C11H15Cl2N2O3Br [No. 4]; ML-r2SCAN+rVV10; ΔEf -0.3 eV per atom
TiSnGe10O24 [No. 162]; ML-r²SCAN; ΔEf -1.9 eV per atom
C12Cl22I2 [C2/c]; ML-r2SCAN+rVV10; ΔEf -0.2 eV per atom
Al4Si3 [No. 51]; ML-r²SCAN; ΔEf 0.1 eV per atom
Rh3CoNi12 [P4/mmm]; ML-r²SCAN; ΔEf 0.0 eV per atom
Ac8AsSe3S4 [No. 166]; ML-r2SCAN+rVV10; ΔEf -2.3 eV per atom
YTi3N5 [No. 52]; ML-r²SCAN; ΔEf -1.7 eV per atom
Cs2LiLaCl6 [No. 115]; ML-r2SCAN+rVV10; ΔEf -2.5 eV per atom